Machine-learning estimates, not calculations

| Crystal | Symmetry | System | Method | Remark | Result |
|---|---|---|---|---|---|
| zinc-blende InP | F-43m | Ga on P's site next to Sn on In's site | ML-estimated DFT-HSE06 | - | pair binding energy (Ga_P⁻² + Sn_In⁺¹ -> (Ga_P-Sn_In)⁻¹, isolated defects minus complex) 1 eV |
| cuprite Cu2O | - | defect pair of a B atom occupying a Cu lattice site and a vacancy on the Cu sublattice | ML-predicted DFT-HSE06 | shallow levels aren't counted | E_CBM - E(0/-1) 0.06 eV |